Neural-network predictions for real and hypothetical materials (not simulated directly)

Calculations on amorphous Si65Nb27Al8 oxynitride with 39% N with ML-r2SCAN with HSE06's shift (remark: a learned potential made the glass; this method failed a lab check) yield an estimated Tauc gap of 3.47 eV.
Calculations on a-As36Sb40Te24 with ML-r2SCAN with HSE06's shift (remark: a learned potential made the glass; this method failed a lab check) yield an estimated Tauc gap of 0.37 eV.
With ML-r2SCAN with HSE06's shift, we obtain for amorphous Si97La3 oxide (remark: a learned potential made the glass; this method failed a lab check) an estimated Tauc gap of 7.25 eV.
With ML-r2SCAN with HSE06's shift, we obtain for a-Al14Se48Te38 (remark: a learned potential made the glass; this method failed a lab check) an estimated Tauc gap of 0.80 eV.
Calculations on amorphous 65.8SiO2–24.2Li2O–6.7B2O3–3.4Na2O (mol%) with ML-r2SCAN with HSE06's shift (remark: a learned potential made the glass; this method failed a lab check) yield an estimated Tauc gap of 6.63 eV.
With ML-r2SCAN with HSE06's shift, we obtain for amorphous 69.3GeO2–30.7Al2O3 (mol%) (remark: a learned potential made the glass; this method failed a lab check) an estimated Tauc gap of 4.48 eV.
With ML-r2SCAN with HSE06's shift, we obtain for amorphous 38.6GeO2–17Ta2O5–25.7SiO2–18.7SrO (mol%) (remark: a learned potential made the glass; this method failed a lab check) an estimated Tauc gap of 5.17 eV.
Calculations on amorphous Zn68Si22N10 oxide with ML-r2SCAN with HSE06's shift (remark: a learned potential made the glass; this method failed a lab check) yield an estimated Tauc gap of 3.42 eV.
With ML-r2SCAN with HSE06's shift, we obtain for amorphous Mo44Si39Zr17 oxide (remark: a learned potential made the glass; this method failed a lab check) an estimated Tauc gap of 4.23 eV.
Calculations on a-Sb57In22Te21 with ML-r2SCAN with HSE06's shift (remark: a learned potential made the glass; this method failed a lab check) yield an estimated Tauc gap of 0.27 eV.
With ML-r2SCAN with HSE06's shift, we obtain for amorphous 56.2SnO2–25In2O3–18.7WO3 (mol%) (remark: a learned potential made the glass; this method failed a lab check) an estimated Tauc gap of 3.06 eV.
Calculations on a-Ge37Ga11Se52 with ML-r2SCAN with HSE06's shift (remark: a learned potential made the glass; this method failed a lab check) yield an estimated Tauc gap of 0.99 eV.
Calculations on amorphous W52B48 oxynitride with 59% N with ML-r2SCAN with HSE06's shift (remark: a learned potential made the glass; this method failed a lab check) yield an estimated Tauc gap of 3.05 eV.
Calculations on amorphous Hf77Al23 oxynitride with 33% N with ML-r2SCAN with HSE06's shift (remark: a learned potential made the glass; this method failed a lab check) yield an estimated Tauc gap of 3.72 eV.
With ML-r2SCAN with HSE06's shift, we obtain for amorphous 58.7WO3–25Nb2O5–16.2SiO2 (mol%) (remark: a learned potential made the glass; this method failed a lab check) an estimated Tauc gap of 4.06 eV.
With ML-r2SCAN with HSE06's shift, we obtain for a-Si0.58Al0.42O0.751N0.693 (remark: a learned potential made the glass; this method failed a lab check) an estimated Tauc gap of 5.12 eV.
Calculations on amorphous 49TeO2–28SrO–23TiO2 (mol%) with ML-r2SCAN with HSE06's shift (remark: a learned potential made the glass; this method failed a lab check) yield an estimated Tauc gap of 3.79 eV.
Calculations on amorphous 86.4ZrO2-13.6Nb2O5 (mol%) with ML-r2SCAN with HSE06's shift (remark: a learned potential made the glass; this method failed a lab check) yield an estimated Tauc gap of 4.43 eV.
With ML-r2SCAN with HSE06's shift, we obtain for amorphous Hf61Si24W15 oxide (remark: a learned potential made the glass; this method failed a lab check) an estimated Tauc gap of 4.37 eV.
Calculations on a-Ga21Ge23Se56 with ML-r2SCAN with HSE06's shift (remark: a learned potential made the glass; this method failed a lab check) yield an estimated Tauc gap of 1.32 eV.
Calculations on amorphous Mg51Bi49 oxide with ML-r2SCAN with HSE06's shift (remark: a learned potential made the glass; this method failed a lab check) yield an estimated Tauc gap of 3.23 eV.
Calculations on amorphous Al61Co17Sr17Zr5 oxide with ML-r2SCAN with HSE06's shift (remark: a learned potential made the glass; this method failed a lab check) yield an estimated Tauc gap of 4.50 eV.
With ML-r2SCAN with HSE06's shift, we obtain for amorphous 53.4TiO2–33MgO–13.6Ta2O5 (mol%) (remark: a learned potential made the glass; this method failed a lab check) an estimated Tauc gap of 4.29 eV.
With ML-r2SCAN with HSE06's shift, we obtain for a-As33Se34S33 (remark: a learned potential made the glass; this method failed a lab check) an estimated Tauc gap of 1.66 eV.